Estimates from a network trained on simulations for materials that may not exist (not simulated directly).

Crystal  Space group  Theory  Interband ε2 (1.5 eV)
Y2AgAu3  Fmmm, #69  ML-DFT (r2SCAN)  17.5
Y8In7Sn2Ru7  P3m1  ML-DFT (r2SCAN)  24.4
Sc2SiPt4Ga3  P-4m2, #115  ML-DFT (r2SCAN)  24.5
NbZnGa3  Cmcm  ML-DFT (r2SCAN)  24.1
Ti5Ru4W  P4/mmm, #123  ML-DFT (r2SCAN)  21.1
PuNi  Pnma  ML-DFT (r2SCAN)  33.9
Ac4PdSe2S  P2/m  ML-r2SCAN+rVV10  8.1
Ca3Ta3Nb3Ag9Pd2  P-6m2  ML-DFT (r2SCAN)  26.4
Ti4Co4S5  I4/m, #87  ML-DFT (r2SCAN)  26.9
Sc5AsZr4  P4/mmm, #123  ML-DFT (r2SCAN)  22.4
NaAl3Zn4Rh6  P2_1/m, #11  ML-DFT (r2SCAN)  22.8
Pd6GaSb3  C2/m, #12  ML-DFT (r2SCAN)  26.7
Sr5PtAg4  P4/mmm, #123  ML-DFT (r2SCAN)  6.7
SrRh2Sb2  P-62m, #189  ML-DFT (r2SCAN)  15.5
Ti3Rh5  I4/mmm, #139  ML-DFT (r2SCAN)  31.6
Mo3NbGa2C2  P3m1  ML-DFT (r2SCAN)  22.2
LaCoRh2B  P4/mmm, #123  ML-DFT (r2SCAN)  22.8
Sc4CoIr2Ag  R-3m, #166  ML-DFT (r2SCAN)  19.9
YAu2Sn  Pnma, #62  ML-DFT (r2SCAN)  27.7
Ba4Rh3C5  C2/m  ML-DFT (r2SCAN)  9.3
SmTi2Si2  I4/mmm, #139  ML-DFT (r2SCAN)  19.7
Ca3Ag4Si3  Immm, #71  ML-DFT (r2SCAN)  14.8
HfHg6  P4/mmm, #123  ML-DFT (r2SCAN)  31.0
Ba6BAs2  P-62m, #189  ML-DFT (r2SCAN)  7.8